Estimates, from a fitted model

ML-estimated band gap [eV]:
Ca$_{6}$Sc$_{3}$P$_{6}$RhO$_{27}$ = 3.23
GeAs$_{2}$S$_{7}$ = 2.46
Sr$_{2}$MnSn$_{2}$S$_{6}$O = 2.58
B$_{2}$BaEr$_{2}$O$_{7}$ (R32) = 5.79
CaZnSeO = 3.46
AgAl$_{0.9}$In$_{0.1}$Se$_{2}$ = 2.46
Cd0.2Ga0.83Sb0.8S0.17 = 0.79
LiBr$_{0.3}$F$_{0.7}$ = 8.87
Pb$_{0.95}$Sr$_{0.05}$Te = 0.38
NbAg3Se4 (P-43m) = 2.06
K$_{2}$BaI$_{2}$O$_{6}$ = 3.91
K$_{2}$NaTi$_{0.25}$V$_{0.75}$F$_{6}$ (Fm$\bar{3}$m) = 3.12
Ag$_{8}$Cs$_{0.45}$Rb$_{2.55}$S$_{6}$ = 1.32
Ni$_{0.3}$Co$_{0.7}$Cr$_{2}$S$_{4}$ = 0.61
Sb$_{1.97}$In$_{0.03}$Te$_{3}$ = 0.30
Ga$_{2}$SnPbSe$_{6}$ = 1.69
MgAg2Ge0.4Si0.6Se4 = 2.13
Cu(BiS$_{2}$)$_{2}$ = 0.53
Cl$_{3}$N$_{2}$ = 3.47
Mn$_{0.33}$P$_{2}$Cu$_{2.67}$O$_{8}$ = 2.31
TaSiO$_{5}$ = 4.96
Cu2ZnSn0.66Ge0.34Se4 = 1.08
CuLiS$_{4}$ = 1.54
SrZn$_{2}$AlN$_{3}$ = 2.48
ErRhS$_{3}$ = 1.09
Ca$_{6}$Ti$_{3}$Ga$_{2}$O$_{15}$ = 3.77
NbRuS4 = 0.73
MoS$_{1.67}$O$_{0.33}$ (P6$_{3}$/mmc) = 1.90
Zn$_{3}$Sb$_{1.16}$P$_{0.84}$ (P4$_{2}$/nmc) = 0.53
Sr3Si2Bi2O10 = 3.53
Cs$_{3}$Bi$_{0.26}$Sb$_{1.74}$Br$_{9}$ (P$\bar{3}$m1) = 2.47
Y2SiS4 = 2.61